# Estimates from a network trained on simulations for real and hypothetical materials (not calculations)

According to ML-r²SCAN, YSc<sub>4</sub>In<sub>3</sub>PbO<sub>13</sub> (Pmn2<sub>1</sub>, orthorhombic) has an α<sub>e</sub> of 34.2 Å³ per formula unit. According to ML-HSE06, NaCAs7 (P212121) has an α<sub>e</sub> of 31.7 Å³ per formula unit. According to ML-r²SCAN and r²SCAN+rVV10, BaLaCuS<sub>3</sub> (Cmcm, orthorhombic) has an α<sub>e</sub> of 22.1 Å³ per formula unit. According to ML-HSE06, CsGeBH<sub>20</sub>N<sub>24</sub> (Pm, monoclinic) has an α<sub>e</sub> of 35.3 Å³ per formula unit. At the ML-r²SCAN+U and HSE06 level, MgMnGe<sub>2</sub>O<sub>6</sub> (C2/c, monoclinic) shows an α<sub>e</sub> of 12.0 Å³ per formula unit. According to ML-HSE06, CaNb2O3(PO4)2 (R-3c) has an α<sub>e</sub> of 24.7 Å³ per formula unit. According to ML-r²SCAN and r²SCAN+rVV10, Sr<sub>4</sub>PdSe<sub>3</sub> (Pm-3m, cubic) has an α<sub>e</sub> of 35.2 Å³ per formula unit. According to ML-HSE06, Cs<sub>2</sub>BaCl<sub>4</sub> (Pnma, orthorhombic) has an α<sub>e</sub> of 20.7 Å³ per formula unit.